Estimates, from a fitted model

Columns: ML-estimated bandgap [eV]; ML-estimated ion-clamped dielectric constant
Hg0.9Zn0.1Te is 0.15, 12.9
Li3Ba4Ge3Te9Cl5 is 1.40, 5.5
NiLa2SrO5 is 2.48, 4.35
GdGeKSe4 is 2.32, 5.8
In7Al3Sb10 is 0.72, 12.9
Ag2.52Ba6Sn4.48S16 is 1.88, 5.5
Rb4Co0.1Cd0.9Ge4HO0.5 is 1.23, 7.1
Ga0.3In1.7Se3 is 1.92, 6.6
Gd2Na9O6 is 1.77, 3.75
Cu2ZnSb0.55Si0.45S4 is 1.96, 7.0
Mo6HI11 is 1.58, 6.5
Cu0.9Mn0.1I is 2.89, 5.3
CsNa2O3H3 is 5.00, 2.49
CdCsCO3F is 4.98, 2.61
Ga2Ca3Ge3Se12 is 2.13, 6.4
Li3Yb4TaO10 is 3.98, 3.74